Values estimated by a neural network for known or invented materials (not calculations).

When LaScRu2Si2 in P-3m1 is calculated with ML-r2SCAN, the bulk modulus B is 125 GPa.
When Os5Ge in P-3m1 is calculated with ML-PBEsol, the electron-phonon resistivity at 300 K is 24.3 μΩ·cm.
We ran ML-r2SCAN on Ca3CoNi2Pt6 in P4_332 and found that its estimated band-gap energy is 0.00 eV.
When a (110)-oriented surface of BaAuBi in I4_1md is calculated with ML-r2SCAN+rVV10, the work function φ is 3.36 eV.
When amorphous Al56Mg26Si11Ti7 oxide is calculated with an ML model of a learned potential, the mass density (ρ) is 2.86 g cm⁻³.
We ran ML-r2SCAN+U on Ge2TiO6 in C2/c and found that its G is 46.9 GPa.
When RbReO4 in I4_1/a is calculated with ML-r2SCAN (remark: without LO-TO splitting), the highest optical phonon frequency at Γ is 992 1/cm.
We ran ML-HSE06 on Mg2AsN3 in Cmc2_1 and found that its estimated band-gap energy is 4.09 eV.
We ran ML-r2SCAN+rVV10 on YS(SH) in P2_1/m and found that its G is 22.7 GPa.
We ran ML-r2SCAN on Pb2Zn3(AsO4)2(TeO3)2 in P2_1/c and found that its hole effective mass m_h* is 5.4 m_0.
We ran ML-r2SCAN on Ba4(BO3)2(O2) in P-1 and found that its m_e* is 1.71 m_0.
We ran ML-r2SCAN on LaTiIn in P-62m and found that its enthalpy of formation is -0.29 eV atom⁻¹.
We ran ML-r2SCAN on Y3Rh9Ga3Si2 in P2221 and found that its enthalpy of formation is -0.97 eV atom⁻¹.
When the Al(111)–monolayer PdSe2 interface is calculated with ML-r2SCAN+rVV10, the ideal work of separation (unrelaxed) is 2.28 J m-2.
When HfTi2Au6 in Immm is calculated with ML-r2SCAN, the bulk modulus B is 158 GPa.
We ran ML-r2SCAN+rVV10 on NdMoO4Cl in P2_1/c and found that its bulk modulus B is 71 GPa.
We ran ML-HSE06, on the structure from r2SCAN+U on RbGdW2O8 in C2/c and found that its high-frequency dielectric constant is 3.91.
When a (101)-oriented surface of PdCu4 in I4/m is calculated with ML-r2SCAN, the work function φ is 4.50 eV.
We ran ML-r2SCAN on dilute-limit Cu incorporation in Pt and found that its enthalpy of solution from the pure element is -0.45 eV.
We ran ML-r2SCAN+rVV10 on La2Te3 in R-3 (remark: without LO-TO splitting) and found that its highest optical phonon frequency at Γ is 148 1/cm.
We ran ML-r2SCAN on Ra6Sn3GeO14 in P-42m and found that its isotropic average of the lattice thermal conductivity tensor at 300 K without isotopic disorder (phonon Boltzmann equation, r2SCAN meta-GGA) is 1.67 W/(m·K).
When iron-cobalt-phosphorus glass (58 at.% Fe, 30 at.% Co and 12 at.% P) is calculated with ML-r2SCAN (remark: a learned potential made the glass), the ΔE_f is -0.05 eV atom⁻¹.
We ran ML-r2SCAN with HSE06 band edges on a Pt3Sn contact on diamond(110) (remark: this method failed a lab check) and found that its n-type Schottky barrier is 4.08 eV.
When a carbon substitutional on bismuth in BiCuPdSe3 in P2_12_12_1 (defect formation energy minimized over growth conditions) is calculated with ML-r2SCAN with HSE06 band edges (remark: further charges may be stable), the midgap formation energy is 3.38 eV.